# A fitted model's guesses for materials that may not exist

When ThIn₂Ge₂Br₁₄ (001) (Ccce) is calculated with ML-r2SCAN+rVV10, the surface energy σ is 0.13 J m⁻².